Estimated by a model fitted to DFT

zinc-blende GaP, nearest-neighbor pair of selenium at a phosphorus site and bromine in place of one phosphorus atom | ML-estimated HSE06 | binding energy (positive if they attract) (between neutral defects): 0.13 eV
θ-Al2O3 (C2/m), Ca substituting for Al next to Cd at an Al site | ML-predicted HSE06 | Fermi-level-dependent binding energy at the conduction band's bottom: -0.5 eV